Within ML-DFT (r2SCAN), the (011) surface plane of orthorhombic YCuHfS$_4$ [#74] is found to have a r²SCAN adsorption energy of N of 1.15 eV.
The (110) surface of Pb2Sn7Te10 [P4/mmm] was studied in ML-RPBE, where its E$_{ads}$(N) from RPBE equals 1.87 eV.
The (112) surface plane of orthorhombic Y$_4$BeNi$_3$S$_6$ [#44] was studied in an ML model of the study of adsorption in HSE06 (starting from r2SCAN's structures), where its sulfur adsorption energy calculated with the HSE06 hybrid functional equals -1.72 eV.
The (001) surface plane of tetragonal LaRuPdGe$_2$ [#119] was studied in ML-RPBE, where its E$_{ads}$(N) from RPBE equals -0.03 eV.
Within ML-DFT (r2SCAN), the (210) surface plane of orthorhombic ZrCuSn [#62] is found to have a r²SCAN adsorption energy of H of -0.77 eV.
Within ML-RPBE, the (100) surface plane of tetragonal LuScAl [#99] is found to have an E$_{ads}$(Cl) from RPBE of -2.87 eV.
Within ML-RPBE, the (100) surface plane of monoclinic Hf$_3$Mn$_2$Si$_4$ [#12] is found to have an E$_{ads}$(O) from RPBE of -1.87 eV.
The (001) surface plane of tetragonal Y$_5$Si$_3$ [#140] was studied in ML-RPBE, where its E$_{ads}$(H) from RPBE equals -0.83 eV.
The (101) surface plane of orthorhombic Zn$_2$InN [#25] was studied in an ML model of the study of adsorption in HSE06+D4 (starting from r2SCAN's structures), where its O adsorption energy (HSE06+D4) equals 0.41 eV.
Within ML-DFT (r2SCAN), the (210) surface plane of orthorhombic LaPdIn [#62] is found to have a CO adsorption energy (r2SCAN) of -1.26 eV.
Within an ML model of the study of adsorption in HSE06 (starting from r2SCAN's structures), the (11$\bar{2}$6) surface plane of rhombohedral Mo$_6$P$_5$Te$_2$ [#160] is found to have an energy of adsorption of OH from the Heyd–Scuseria–Ernzerhof (HSE06) functional of -0.71 eV.
The (10$\bar{1}$7) surface plane of rhombohedral Hg$_3$Mn$_2$IrO$_9$ [#166] was studied in ML-RPBE, where its E$_{ads}$(H) from RPBE equals -1.34 eV.
The (010) surface plane of orthorhombic Rb$_2$LiAlSb$_2$ [#72] was studied in an ML model of the study of adsorption in HSE06+D4 (starting from r2SCAN+rVV10's structures), where its O adsorption energy (HSE06+D4) equals 0.94 eV.
Within ML-RPBE, the (11$\bar{2}$0) surface plane of rhombohedral SrHfP$_2$ [#160] is found to have an E$_{ads}$(Cl) from RPBE of -1.64 eV.
Within ML-DFT (r2SCAN), the (001) surface plane of monoclinic CoNiB$_2$ [#11] is found to have a r²SCAN adsorption energy of O of -0.45 eV.
Within ML-RPBE, the (331) surface plane of cubic Co$_2$FeGe [#225] is found to have an E$_{ads}$(O) from RPBE of -0.14 eV.
The (010) surface plane of triclinic Nb$_2$AsS [#2] was studied in an ML model of the study of adsorption in HSE06 (starting from r2SCAN's structures), where its nitrogen adsorption energy calculated with the HSE06 hybrid functional equals -0.59 eV.
The (001) surface plane of tetragonal TbNiSi [#129] was studied in an ML model of the study of adsorption in HSE06 (starting from r2SCAN's structures), where its hydrogen adsorption energy calculated with the HSE06 hybrid functional equals -0.39 eV.
The (110) surface plane of tetragonal SrCuGe$_3$ [#107] was studied in ML-DFT (r2SCAN), where its r²SCAN adsorption energy of H equals -0.12 eV.
Within ML-RPBE, the (210) surface of NiAgAs [F-43m] is found to have an E$_{ads}$ of CH$_3$ (RPBE) of 1.05 eV.
The (010) surface of Tl3GeTe3 [C2/c] was studied in an ML model of the study of adsorption in HSE06+D4 (starting from r2SCAN+rVV10's structures), where its HSE06-D4 adsorption energy of CO equals -0.14 eV.
The (100) surface plane of monoclinic Sc$_2$RuSi [#4] was studied in an ML model of the study of adsorption in HSE06 (starting from r2SCAN's structures), where its energy of adsorption of CO from the Heyd–Scuseria–Ernzerhof (HSE06) functional equals -2.38 eV.
Within ML-DFT (r2SCAN), the (10-11) surface of HgBe5I12 [P-6m2] is found to have a r²SCAN adsorption energy of H of 0.53 eV.
The (101) surface plane of tetragonal K$_2$MgSnTe$_4$ [#82] was studied in ML-BEEF-vdW, on RPBE's structures, where its ΔE$_{ads}$ of Cl* (DFT, BEEF-vdW) equals -0.72 eV.